Machine-learning estimates, not calculations

MoSi2(101)/In4Sn3O12(001) stack | estimated r2SCAN+rVV10 (remark: this method failed a lab check: work of separation) | W_sep: 2.8 J m⁻²
Rh(100)/LaOS(201) stack | estimated r2SCAN+rVV10 (remark: this method failed a lab check: work of separation) | W_sep: 2.01 J m⁻²